Estimates for ideal, clean interfaces

TiN(001) on RuO2(100) (rutile structure) / estimated r2SCAN+rVV10 (remark: this method has passed no lab check, and failed one on pairs that react) / work of separation 2.57 J/m²
cubic HfN (100) on top of L12 NbRh3 (110) / estimated r2SCAN+rVV10 / work of separation 3.46 J/m²
rhombohedral NiBr2 (0001) on top of cubic PbSe (100) / estimated r2SCAN+rVV10 / work of separation 0.3 J/m²
P-3m1 Ta2C(01-11) on P63/mmc LiO(0001) / estimated r2SCAN+rVV10 (remark: this method failed a lab check: work of separation) / work of separation 6.23 J/m²
cubic HfRu (100) on top of rutile RuO2 (110) / estimated r2SCAN+rVV10 / work of separation 6.21 J/m²
A-type Nd2O3 (0001) on top of tetragonal MnF2 (100) / estimated r2SCAN+rVV10 / work of separation 1.11 J/m²
WC-type MoP (10-10) on top of tetragonal LaOCl (001) / estimated r2SCAN+rVV10 (remark: this method failed a lab check: work of separation) / work of separation 0.29 J/m²
cubic RuAl (100) on top of A15 Nb3Te (110) / estimated r2SCAN+rVV10 / work of separation 6.32 J/m²
Pd(001) on B-ended ScB2(11−21) (aluminium diboride structure) / estimated r2SCAN+rVV10 (remark: this method has passed no lab check, and failed one on pairs that react) / work of separation 4.27 J/m²
P-421c Pd4Se(100) on Fm-3m HoS(100) / estimated r2SCAN+rVV10 / work of separation 2.65 J/m²
tetragonal Nb4O5 (201) on top of ε-GaSe (0001) / estimated r2SCAN+rVV10 (remark: this method failed a lab check: work of separation) / work of separation 0.47 J/m²
tetragonal LaOF (001) on top of spinel Co3O4 (100) / estimated r2SCAN+rVV10 / work of separation 1.86 J/m²
hexagonal MgB2 (0001) on top of tetragonal MgF2 (101) / estimated r2SCAN+rVV10 (remark: this method failed a lab check: work of separation) / work of separation 0.74 J/m²
cubic LaNi2 (100) on top of hexagonal AlN (10-10) / estimated r2SCAN+rVV10 (remark: this method failed a lab check: work of separation) / work of separation 2.41 J/m²
Pd (111) on top of SnO2 (101) / estimated r2SCAN+rVV10 (remark: this method failed a lab check: a work of adhesion's change between two substrates) / work of separation 1.75 J/m²
cubic HoTe (100) on top of cubic AuZn (110) / estimated r2SCAN+rVV10 / work of separation 1.44 J/m²
α-Pa (110) on top of antifluorite Rh2P (110) / estimated r2SCAN+rVV10 / work of separation 4.42 J/m²
fcc Cu (111) on top of cubic PdCu3 (111) / estimated r2SCAN+rVV10 / work of separation 3.76 J/m²
palmierite-type Ba3V2O8 (01-12) on top of cubic TbNiSb (110) / estimated r2SCAN+rVV10 / work of separation 0.91 J/m²
hexagonal Hf (10-10) on top of monoclinic Nb2Se3 (10-1) / estimated r2SCAN+rVV10 / work of separation 2.27 J/m²
trigonal CaMg2As2 (0001) on top of cubic GaP (111)B / estimated r2SCAN+rVV10 / work of separation 1.3 J/m²
cubic TiC (100) on top of cubic LaRu2 (100) / estimated r2SCAN+rVV10 / work of separation 2.73 J/m²
cubic Cu3NbS4 (110) on top of SiC (110) [F-43m] / estimated r2SCAN+rVV10 / work of separation 1.44 J/m²
tetragonal PtS (001) on top of tetragonal SrO2 (001) / estimated r2SCAN+rVV10 / work of separation 0.36 J/m²